Surrogate-model predictions for possibly hypothetical materials

We ran ML-r2SCAN+rVV10 on Al(111) on a LiTaO<sub>3</sub>(11−20) substrate (remark: this method failed a lab check) and found that its work of separation is 1.27 J/m².
When CoAl(110) on a Li<sub>3</sub>PO<sub>4</sub>(010) substrate is calculated with ML-r2SCAN+rVV10 (remark: this method failed a lab check), the work of separation is 0.54 J/m².
When Au(111) on an Al-terminated Ti<sub>2</sub>AlC(0001) substrate is calculated with ML-r2SCAN+rVV10 (remark: this method failed a lab check), the work of separation is 2.97 J/m².
We ran ML-r2SCAN+rVV10 on Ru(0001) on a NbB(010) substrate (remark: this method failed a lab check) and found that its work of separation is 5.09 J/m².